Estimated by a model fitted to DFT

At the ML-predicted hybrid DFT (HSE06) level, a vacancy of In next to a vacancy of In in bixbyite In2O3 (Ia-3) shows a pair binding energy (neutral pair from neutral constituents, positive means attraction) of 1.31 eV.

At the ML-hybrid DFT (HSE06) level, a Cl interstitial paired with a N interstitial in wurtzite AlN (P6_3mc, hexagonal) shows a pair binding energy (Cl_i⁺¹ + N_i⁺¹ ⇌ (Cl_i–N_i)⁺², positive means attraction) of 0.43 eV.